Surrogate-model predictions

* PdAs2(110) on SnF3(110): surrogate r2SCAN+rVV10 (remark: this method failed a lab check: work of separation) work of separation 0.5 J/m²
* Pt(111)/N-terminated ε-TaN-type TaN(11−21) interface: surrogate r2SCAN+rVV10 (remark: this method has passed no lab check, and failed one on pairs that react) work of separation 3.3 J/m²
* MnAl(001) on hexagonal YSi2(11-20): surrogate r2SCAN+rVV10 work of separation 2.8 J/m²
* PrMg2(110) on La2Hf2O7(110): surrogate r2SCAN+rVV10 (remark: this method failed a lab check: work of separation) work of separation 1.1 J/m²
* TiTc(100) on ThSe2(100): surrogate r2SCAN+rVV10 (remark: this method failed a lab check: work of separation) work of separation 2.3 J/m²
* CuAu(101)/KMgF3(110) interface: surrogate r2SCAN+rVV10 (remark: this method failed a lab check: a work of adhesion's change between two substrates) work of separation 0.5 J/m²
* P6/mmm YGa2(11-20) on P63/mmc Sr(0001): surrogate r2SCAN+rVV10 work of separation 2 J/m²
* Cu3PSe4(010) on MgMoN2(0001): surrogate r2SCAN+rVV10 work of separation 1.8 J/m²